Machine-learning estimates, not calculations

crystal; case; theory; remark; ε(0/-1) referenced to the valence band edge [eV]
monoclinic HfO2; beryllium replacing a hafnium atom paired with substitutional molybdenum on the hafnium sublattice; surrogate HSE06; shallow levels aren't counted; 3.19